Approximate values: calculated results with some random noise added.

With approximate HSE06, the binding energy (positive if they attract) (between neutral defects) for the C–B complex (C_{N}–B_{Si}) in sinoite (Si2N2O) (remark: B_Si–C_N can rearrange into a lower defect) is about 0.5 eV.
Method: approximate HSE06; property: binding energy (positive if they attract) (between neutral defects); structure: the Mg–Fe complex (Mg_{Ga}–Fe_{Ga}) in GaN; value: 0.4 eV.
Based on approximate HSE06, the binding energy (positive if they attract) (between neutral defects) for the Li–Mg complex (Li_{i}–Mg_{Ga}) in GaAs is estimated at about 1.84 eV.
When the Sn–Be complex (Sn_{C}–Be_{C}) in C (Fd-3m) is treated with approximate HSE06, the binding energy (positive if they attract) (between neutral defects) is 5.85 eV.
Approximate HSE06 binding energy (positive if they attract) (between neutral defects) for the Te–Te complex (Te_{As}–Te_{As}) in AlAs (remark: the host may rearrange around Te_As–Te_As(0)): 0.1 eV.
Going by approximate HSE06, the binding energy (positive if they attract) (between neutral defects) for the Mg–Al complex (Mg_{Hf}–Al_{Hf}) in baddeleyite-type HfO2 (remark: the host may rearrange around Al_Hf–Mg_Hf(0)) should be 1.18 eV.
Within the approximate HSE06 approximation, the binding energy (positive if they attract) (between neutral defects) for the Ge–Ga complex (Ge_{Si}–Ga_{Si}) in 4H-SiC (P6_3mc) takes the value 0.43 eV.
Method: approximate HSE06; property: binding energy (positive if they attract) (between neutral defects); structure: the N–B complex (N_{C}–B_{Si}) in 4H-SiC (P6_3mc); value: about 3.86 eV.
Within the approximate HSE06 approximation, the binding energy (positive if they attract) (between neutral defects) for F on O's site next to a vacancy of O in anatase TiO2 (I41/amd) takes the value 0.3 eV.
[approximate HSE06] The binding energy (positive if they attract) (between neutral defects) for Mg on Zn's site next to a vacancy of Zn in wurtzite ZnO (P63mc) is 0.02 eV.
System: Ge on Al's site next to Zr on Al's site in alpha-Al2O3 (R-3c); functional: approximate HSE06; binding energy (positive if they attract) (between neutral defects): about 2.62 eV.
This section concerns a vacancy of As next to a vacancy of Ga in CuAu-I ordered InGaAs2 (P-4m2, an ordered alloy) (remark: v_Ga can rearrange into a lower defect), whose binding energy (positive if they attract) (between neutral defects) in approximate HSE06 is about 2.10 eV.
